Machine-learning estimates, not calculations

We ran ML-estimated r²SCAN+rVV10 on NaScO2(10-14) deposited on hexagonal BN(0001) and found that its work of separation is 0.34 J/m².
We ran ML-estimated r²SCAN+rVV10 on TiAl(001) deposited on Ta3S2(010) and found that its work of separation is 2.7 J/m².
When Fm-3m HfB12(111) on R-3c LaAlO3(0001) is calculated with ML-estimated r²SCAN+rVV10 (remark: this method failed a lab check: work of separation), the work of separation is 1.51 J/m².
When AgAlS2(101) deposited on GaAs(100) is calculated with ML-estimated r²SCAN+rVV10, the work of separation is 0.99 J/m².
When VTc(111) deposited on BiI3(01-12) is calculated with ML-estimated r²SCAN+rVV10 (remark: this method failed a lab check: work of separation), the work of separation is 2.29 J/m².
We ran ML-estimated r²SCAN+rVV10 on CrO2(110) deposited on Au(110) and found that its work of separation is 1.34 J/m².
We ran ML-estimated r²SCAN+rVV10 on YB4(001) deposited on K3OI(100) (remark: this method failed a lab check: work of separation) and found that its work of separation is 3.51 J/m².
We ran ML-estimated r²SCAN+rVV10 on I4/mcm CuAl2(110) on P21/c MoO2(10-1) and found that its work of separation is 2.59 J/m².
When Fe3Al(100) deposited on YP(100) is calculated with ML-estimated r²SCAN+rVV10, the work of separation is 2.61 J/m².
When TiSi2(001) (Cmcm) deposited on PaN(111) is calculated with ML-estimated r²SCAN+rVV10, the work of separation is 3.28 J/m².
When YPt3(111) deposited on K2Te(111) is calculated with ML-estimated r²SCAN+rVV10 (remark: this method failed a lab check: work of separation), the work of separation is 0.91 J/m².
We ran ML-estimated r²SCAN+rVV10 on Ti2AlC(0001) deposited on ScB12(110) and found that its work of separation is 5.67 J/m².